Estimates for ideal, clean interfaces

film of cubic ZrRu (110) on tetragonal SnO₂ (100) by ML-estimated r²SCAN+rVV10 (remark: this method failed a lab check: work of separation) -> work per unit area to separate the interface into two free surfaces 4.44 J/m2
film of orthorhombic Cr₃C (011) on trigonal La₂O₂S (011̄1) by ML-estimated r²SCAN+rVV10 (remark: this method failed a lab check: work of separation) -> work per unit area to separate the interface into two free surfaces 1.77 J/m2